# Learned estimates of DFT results for materials that may not exist

According to ML-r2SCAN+rVV10, amorphous Ga21Ge19Te26Se34 (at.%) (remark: a learned potential made the glass) has a Young's modulus of 27.6 GPa.
According to ML-r2SCAN+rVV10, amorphous B0.78Si0.22O0.48N0.75 (remark: a learned potential made the glass) has a Young's modulus of 107 GPa.
At the ML-r²SCAN level, amorphous Fe74Ta14B12 (at.%) (remark: a learned potential made the glass; the modulus is about 15% above a fully relaxed glass's) shows a Young's modulus of 158 GPa.
At the ML-r2SCAN+rVV10 level, amorphous Ti44Sb40B16 oxide (remark: a learned potential made the glass) shows a Young's modulus of 83 GPa.